Machine-learning estimates for materials that may not exist (not first-principles results).

We ran ML-r²SCAN+rVV10 with HSE06 band edges on fluorine at the selenium position in TeSe$_5$ (C2) (remark: further charges may be stable) and found that its transition level above valence band (+1/0) is 0.40 eV.
We ran ML-r2SCAN on a MnZn(001) slab (Cmmm) and found that its surface energy is 1.50 J/m2.
We ran an ML model of a dielectric-dependent hybrid + SOC on the β-Al$_{0.75}$In$_{0.5}$Ga$_{0.75}$O$_3$/β-Ga$_{1.25}$Al$_{0.75}$O$_3$ heterojunction, coherently strained to (−201)-oriented β-Al$_{1.25}$In$_{0.25}$Ga$_{0.5}$O$_3$ (remark: this method failed a lab check) and found that its electron barrier from the first layer into the second is 0.44 eV.
We ran ML-HSE06 on a SnGeTe$_2$(10-11) slab (R-3m) (from the bulk band edges) and found that its ionization energy is 4.21 eV.
When anhydrous magnesium sulfate (P2$_1$/c) is calculated with ML-r2SCAN, the bulk modulus is 80 GPa.
We ran ML-HSE06 on C on N's site in InGaN2 (I-42d) (remark: further charges may be stable) and found that its transition level above valence band (0/-1) is 0.88 eV.
We ran ML-r²SCAN+rVV10 on Li$_2$GeTe$_3$ (Cmc2$_1$) and found that its hole mass is 0.77 m_e.
We ran ML-r2SCAN on a neutral Pd vacancy in In2NiIrPdRh3 (P1) (Pd-rich) and found that its formation energy is 1.23 eV.
When a Tl$_5$Te$_3$(10-10) slab (P6$_3$/mcm) is calculated with ML-r2SCAN, the surface energy is 0.19 J/m2.
When Hf(0001) deposited on Zr-ended CaZrO$_3$(010) (orthorhombic perovskite structure) is calculated with ML-r²SCAN+rVV10 with HSE06 band edges, the electron barrier is 1.33 eV.
We ran ML-r2SCAN on a-SiO$_2$/a-HfO$_2$ (oxide layer: 50% Ac + 50% P) (remark: a learned potential made the glass; this method failed a lab check; the HfO2 is largely crystalline) and found that its threshold shift is -0.501 V.
When Li$_6$Tl$_2$Bi (P-62m) is calculated with ML-r2SCAN, the predicted band gap is 0.00 eV.
We ran ML-HSE06 on amorphous Si$_{0.68}$Ti$_{0.32}$O$_2$ (remark: a learned potential made the glass) and found that its predicted gap with tail states is 4.79 eV.
When TaNi3 on diamond(110) is calculated with ML-r²SCAN with HSE06 band edges (remark: this method failed a lab check), the electron barrier is 4.42 eV.
When NaCaFe$_4$As$_4$ (Cmmm) is calculated with ML-r2SCAN, the plasma frequency is 1.38 eV.
When LiMn(CO3)F (P3) is calculated with ML-GW (G0W0 from r²SCAN), the predicted band gap is 6.56 eV.
We ran ML-DD-RSH-CAM on phosphorus at the silicon position in olivine-type Ca$_2$SiSe$_4$ (remark: further charges may be stable) and found that its transition level above valence band (+1/0) is 2.67 eV.
When a neutral iridium vacancy in GaIrSb (F-43m) (Ir-rich growth conditions) is calculated with ML-r2SCAN, the formation energy is 0.95 eV.
When amorphous As9Ge15S76 is calculated with ML-r²SCAN+D3 (remark: a learned potential made the glass), the predicted gap without tail states is 2.40 eV.
When amorphous As18Ga9Te73 is calculated with ML-HSE06 (remark: a learned potential made the glass), the predicted gap without tail states is 1.25 eV.
When a-SiO$_2$/a-HfO$_2$ (oxide layer: 75% Pm + 25% Nb) is calculated with ML-r2SCAN (remark: a learned potential made the glass; this method failed a lab check; the HfO2 is largely crystalline), the threshold shift is -0.404 V.
We ran ML-r2SCAN on SrZn$_4$(PO$_4$)$_3$F (P6$_3$) and found that its mean electron effective mass is 0.48 m_e.
We ran ML-r2SCAN on the (010) surface of Rb4HgS3 (Cc) and found that its ionization energy is 3.18 eV.
We ran ML-PBEsol on the (041) surface of TaZn (Cmcm) and found that its work function is 4.54 eV.
When amorphous Y$_{0.35}$Al$_{0.33}$Zr$_{0.32}$O$_{1.66}$ is calculated with ML-r²SCAN+rVV10 (remark: a learned potential made the glass), the density is 4.73 g/cm³.
We ran ML-r2SCAN on NiRuAu$_4$ (P3m1) and found that its formation energy is 0.12 eV/atom.
When C$_{14}$H$_8$F$_{16}$Os$_2$N$_2$ (P-1) is calculated with ML-r²SCAN+rVV10, the mean electron effective mass is 16.6 m_e.
We ran ML-r2SCAN on Ni$_6$CdZnB$_4$ (P6$_4$22) and found that its shear modulus is 86 GPa.
We ran ML-r2SCAN on amorphous Ge$_{0.58}$Hf$_{0.31}$Zn$_{0.11}$O$_{1.89}$ (remark: a learned potential made the glass) and found that its static dielectric constant is 11.0.
When orthorhombic β-sodium vanadium oxyphosphate (temperature: 300 K) is calculated with ML-r²SCAN+U, the isotopically pure lattice thermal conductivity is 3.18 W/(m K).
When a TiSi gate electrode on a-SiO$_2$ is calculated with ML-r2SCAN (remark: a learned potential made the glass; this method failed a lab check), the effective work function is 3.99 eV.
When 1L-MoTe$_2$ supported on Pt(110) is calculated with ML-r²SCAN+rVV10 with HSE06 band edges (remark: this method failed a lab check), the electron barrier is 0.81 eV.